Na3Al3TeS8 (space group P-1) by ML-r²SCAN+rVV10 → shear modulus 19.6 GPa
NaInSn2Br6 (space group P1) by ML-r²SCAN+rVV10 → mean lattice thermal conductivity with one isotope of each element at 300 K by the Boltzmann equation in r2SCAN 0.297 W/(m K)
molybdenum (space group Pm3̄n, cubic), dilute Al impurity by ML-DFT-r2SCAN → heat of solution from its element -0.65 eV
RuNaH₂Cl₈ (space group P4̄2₁c, tetragonal), 300 K by ML-r²SCAN+rVV10 → isotopically pure lattice thermal conductivity 0.59 W/(m K)